Surrogate-model predictions

Zn(0001)/AlF3(0001) by ML-predicted r2SCAN+rVV10 (remark: this method failed a lab check: work of separation) => work of separation (WoS) 0.23 J m⁻²
TiSb2(101)/MgAl2C2(0001) by ML-predicted r2SCAN+rVV10 (remark: this method failed a lab check: work of separation) => work of separation (WoS) 1.1 J m⁻²
P6/mmm LaCu2(0001) on P63/mmc TaS2(0001) by ML-predicted r2SCAN+rVV10 => work of separation (WoS) 2.39 J m⁻²
P3121 AlPO4(10-10) on Pbcm PbO(100) by ML-predicted r2SCAN+rVV10 => work of separation (WoS) 0.26 J m⁻²